Estimates, from a fitted model

Table. ML-estimated high-frequency permittivity.
Rb3Sb2F13: 1.89
Pm-3m Rb0.95K0.05Br: 2.34
Sn4Cu3CaO12: 4.61
Zn2RbBF8: 1.91
MgGd2EuS5: 6.2
Cu3ZnCs3Br11: 3.37
SrMnCuPbO6: 6.3
Hf0.85Eu0.15O1.9: 4.26
ICl0.02F0.98: 4.44
PtBr: 8.0
In2ZnO4: 3.87
C2/c K0.08Rb2.92SnTe3: 4.79
SiIrO4: 6.5
PrFe3O6: 5.2
SrCr2S4: 7.0
NaBeP3S9: 4.35